Machine-learning estimates for possibly hypothetical materials.

With ML-DFT-r2SCAN, we obtain for the (2-1-14) face of Fe7Ga13Sc6 (P-31c, trigonal) a surface energy of 1.51 J m-2.
Calculations on the (001) face of Ag2Au2Co2CuS8Ta (P-42m, tetragonal) with ML-DFT-r2SCAN yield a surface energy of 0.40 J m-2.